Estimates, from a fitted model

Columns: ML-estimated enthalpy of formation ΔH_f [eV/atom]; ML-estimated heat conductivity [W/(m K)]
SiBrF3 [P21/c], -2.7, 1.53
HfAl0.23Zn2.77, -0.31, 23.5
Pt3W, -0.24, 22.8
Na2Ni(WSe4)2, -0.58, 1.10
NaGdH4, -0.52, 2.93
TiIn1.09Zn1.91, -0.24, 42.0
TlZn2O2, -1.2, 3.57
Ca2MgS6Se, -1.4, 1.84
SbClF10, -1.6, 1.07
La25FeO39 [I23], -3.6, 2.74
Be0.05Zn0.95O, -1.9, 17.5
Be2RuO4, -2.2, 9.7
Na3MoTe3, -0.73, 1.05
Ca2LaMgSb3, -1.1, 1.53
CrCa2O5, -2.7, 3.00
NdAsS4, -1.1, 1.62